Machine-learning estimates, not calculations

1. ZrO2, Fe interstitial [+3], tetragonal: ML-estimated r2SCAN hopping barrier for long-range diffusion 2.2 eV
2. zinc-blende GaSb, complex of phosphorus in place of one antimony atom and sulfur substituting for antimony: surrogate HSE06 binding energy (positive if they attract) (between neutral defects) 0.02 eV
3. SiGe, ordered as zinc blende (the real alloy is random), O_Ge-Pd_Ge pair: ML-estimated HSE06 association energy for O_Ge(0) + Pd_Ge(-2) → O_Ge–Pd_Ge(-2) 0.77 eV
4. polar orthorhombic HfO2, W_Hf substitutional defect as a nearest neighbour of Fe on the Hf sublattice: surrogate HSE06 complex binding energy for total charge -8 -1.16 eV
5. cuprite Cu2O, C_O-Li_i complex: surrogate HSE06 neutral-state association energy 1.79 eV
6. In2O3 (Ia-3), N_O bound to a nearest-neighbour O vacancy [-1], bixbyite: ML-estimated HSE06 long-range migration barrier 2.72 eV
7. BeO (P63mc), W_Be–V_Be pair carrying total charge 0, wurtzite: estimated r2SCAN migration barrier 2.68 eV
8. cubic diamond (C), nearest-neighbour configuration of substitutional Al on the C site and the Li interstitial: ML-HSE06 binding energy (positive if they attract) (Fermi level at the valence band's top) 1.24 eV
9. ZnS (F-43m), Be_i, q = +2, zinc-blende: surrogate r2SCAN migration barrier 0.84 eV
10. SiO2, Cu_i [+2], α-quartz: ML-predicted r2SCAN migration enthalpy 0.15 eV
11. InGaZnO4 (P2/m), W occupying one In site with substitutional Ga on the Zn site as its nearest neighbour, an ordered alloy: ML-HSE06 energy released by the reaction Ga_Zn(+1) + W_In(+2) → Ga_Zn–W_In(+3) -0.62 eV
12. 4H-SiC, nearest-neighbour pair of substitutional Ga on the Si site and Zn at a site normally held by Si: surrogate HSE06 complex binding energy for total charge -1 0.1 eV